Properties predicted by machine learning (not calculations):

Task: estimate the ML-RPBE result for Sr5OSe4 (211) (#11).
Answer: adsorption energy of N by RPBE 1.39 eV

Q: What does ML-r2SCAN give for Ca3In2Ga4 (#12)?
A: The plasma frequency is 3.21 eV.

Q: What does ML-r2SCAN, quasi-harmonic to first order give for Hf3Ga5Si4 (#62)?
A: The mean linear thermal expansion at 300 K by r2SCAN is 11.7 10⁻⁶/K.

Task: estimate the ML-r2SCAN result for Li4ScAl7Ag4 (#123).
Answer: predicted band gap 0.00 eV

Q: What does ML-r2SCAN+rVV10 give for melt-quenched amorphous 51SiO2-25MgO-24GeO2 (mol%) (remark: a learned potential made the glass)?
A: The formation energy is -2.64 eV/atom.

Q: What does ML-r2SCAN give for Sc2AlB6 (#55)?
A: The predicted band gap is 0.00 eV.

Q: What does ML-HSE06 give for Ba5Sb3O (I4/mcm)?
A: The predicted band gap is 0.54 eV.

Task: estimate the ML-r2SCAN, quasi-harmonic to first order result for CsBi(CO3)2 (#15).
Answer: mean linear thermal expansion at 300 K by r2SCAN 17.5 10⁻⁶/K

Q: What does ML-r2SCAN give for FeB-type zirconium monogermanide (310)?
A: The work function is 3.89 eV.

Q: What does ML-r2SCAN+rVV10 give for a neutral Se vacancy in SrCr2Se4 (#166) (in the selenium-rich limit)?
A: The defect formation energy is 2.73 eV.

Task: estimate the ML-r2SCAN result for YCr6Si6 (#38).
Answer: bulk modulus 116 GPa

Task: estimate the ML-r2SCAN+rVV10 result for melt-quenched amorphous Ge38Te33Se29 (remark: a learned potential made the glass).
Answer: density 4.95 g/cm³

Task: estimate the ML-HSE06 result for LiInSi2As4 (#82).
Answer: predicted band gap 1.76 eV

Task: estimate the ML-r2SCAN+rVV10 result for bilayer YSe3 (remark: this method failed a lab check).
Answer: work of separation 0.372 J/m²

Q: What does ML-r2SCAN+rVV10 with HSE06 band edges give for hexagonal CoSn(10-10) on top of cubic lithium orthoniobate (100) (remark: this method failed a lab check)?
A: The electron barrier is 1.37 eV.

Task: estimate the ML-r2SCAN+rVV10 with HSE06 band edges result for Fm-3m PaN(111) on P-4m2 Ga2AsP(001) [zincblende (100)] (remark: this method failed a lab check).
Answer: electron barrier 1.04 eV

Q: What does ML-r2SCAN+rVV10 give for melt-quenched amorphous Pt44Te37Se19 (remark: a learned potential made the glass)?
A: The Young's modulus is 41.9 GPa.

Task: estimate the ML-r2SCAN result for NdAl3(GaO3)4 (#161) (300 K).
Answer: isotopically pure lattice thermal conductivity 6.9 W/(m K)

Q: What does ML-r2SCAN+rVV10 with HSE06 band edges give for Fm-3m KBr(100) on R-3 CaSnF6(11-20)?
A: The valence offset (film less substrate) is 4.25 eV.

Q: What does ML-HSE06 give for LaYSi7Ru4Pt (#123)?
A: The predicted band gap is 0.00 eV.

Q: What does ML-r2SCAN with HSE06 band edges give for a Li dopant on a Zn site in Zn8Se7S (#216) (remark: further charges may be stable)?
A: The transition level above valence band (0/-1) is 0.12 eV.

Task: estimate the ML-r2SCAN+rVV10 result for melt-quenched amorphous 75.4La2O3-24.6TiO2 (mol%) (remark: a learned potential made the glass).
Answer: density 6.00 g/cm³

Q: What does ML-r2SCAN with HSE06 band edges give for F on O's site in Sr6HoAl(BO3)6 (R-3) (in the growth that favours it most) (remark: further charges may be stable)?
A: The formation energy with Fermi level in mid gap is 0.79 eV.

Task: estimate the ML-HSE06 result for CaAg2ZnF8 (100) (#2) (from the bulk band edges).
Answer: ionization energy 8.94 eV